Estimates for ideal, clean interfaces

compound & functional & remark & result \\
\hline
HoTl(110)/TiO₂(112) (I4₁/amd) interface & estimated r²SCAN+rVV10 & this method failed a lab check: work of separation & ideal work of separation (W_sep) 1.85 J m⁻² \\
YGe(111)/ZnAl₂O₄(100) interface & estimated r²SCAN+rVV10 & this method failed a lab check: work of separation & ideal work of separation (W_sep) 2.23 J m⁻² \\
ScS(100)/Ir₃Si₄(100) interface & estimated r²SCAN+rVV10 & - & ideal work of separation (W_sep) 1.99 J m⁻² \\
V(100)/Cd(10-11) interface & estimated r²SCAN+rVV10 & - & ideal work of separation (W_sep) 2.82 J m⁻² \\
V(110) coating on N-terminated Ta₂N(0001) & estimated r²SCAN+rVV10 & this method has passed no lab check, and failed one on pairs that react & separation work 5.54 J m⁻² \\
CaF₂(111)/Al₆Ge₅(11-20) interface & estimated r²SCAN+rVV10 & - & ideal work of separation (W_sep) 0.64 J m⁻² \\
Fm-3m Ir(100) on Ibam Ti6Ge5(010) & estimated r²SCAN+rVV10 & - & ideal work of separation (W_sep) 5.17 J m⁻² \\
Pm-3m FeNi3(110) on Pnma SrY2O4(001) & estimated r²SCAN+rVV10 & this method failed a lab check: work of separation & ideal work of separation (W_sep) 1.71 J m⁻² \\